Formula; Symmetry; Theory; Plasma frequency [eV]
YRhGe3; I4mm; ML-DFT-r2SCAN; 4.1
Hf3ZnCuAu3; Pmm2; ML-DFT-r2SCAN; 3.5
Ti8GaSnRhN4; P-6m2; ML-DFT-r2SCAN; 3.1
Sc6SbSe2S3; C2/m; ML-DFT-r2SCAN; 3.2
HfTi6Nb; Amm2; ML-DFT-r2SCAN; 2.5
HfPdGa; P-62c; ML-DFT-r2SCAN; 1.7
Sc2B2As2Pd13Rh3; P-62m; ML-DFT-r2SCAN; 2.9
Cr3Cu21Mo4F48; R-3; ML-r²SCAN+U; 0.3
Hf3P2S3; P21/m; ML-r²SCAN+rVV10; 1.7
MgAlGaNiAu3; F-43m; ML-DFT-r2SCAN; 7.2
Sr3ScIn4; P4/mmm; ML-DFT-r2SCAN; 4.2
Y3CuPdRu; P4/mbm; ML-DFT-r2SCAN; 4.6
Ti3Co4Be7Si; Immm; ML-DFT-r2SCAN; 2.7
La2Ni2Sb5Pd10; C2/m; ML-DFT-r2SCAN; 2.7
Hf3Zr2Sc3Fe4Cu4; I4/mmm; ML-DFT-r2SCAN; 3.5
V6Pd2Pt3W3; P2_1/m; ML-DFT-r2SCAN; 2.5
La16Al3Si9Ni8; P2/m; ML-DFT-r2SCAN; 1.6
In10Sn4N3; I4/mmm; ML-DFT-r2SCAN; 4.3
ThRu2Si2; Fddd; ML-DFT-r2SCAN; 3.1
Pd8Sb2Se; C2/m; ML-DFT-r2SCAN; 3.8
Ca4Mn6In6CoPd; P-4m2; ML-DFT-r2SCAN; 2.4
titanium(IV) sulfide; C2/m; ML-r²SCAN+rVV10; 0.8
DyYTa2InCu; Cm; ML-DFT-r2SCAN; 2.9
In3Ga2Sb2; C2/m; ML-r²SCAN+rVV10; 5.0
Sr4Pd2Pt; R-3m; ML-DFT-r2SCAN; 2.6
Y2ScAl6; P6/mmm; ML-DFT-r2SCAN; 4.6
Sc2RhY; P4/mmm; ML-DFT-r2SCAN; 3.6
ScIrGa2; Cmcm; ML-DFT-r2SCAN; 4.8
La4Mn3; P6/mmm; ML-DFT-r2SCAN; 2.2
MnBe8V4Ge6; Pm; ML-DFT-r2SCAN; 2.0
Fe4Co; Fmmm; ML-DFT-r2SCAN; 6.4
Nb6W5Mn; Immm; ML-DFT-r2SCAN; 4.9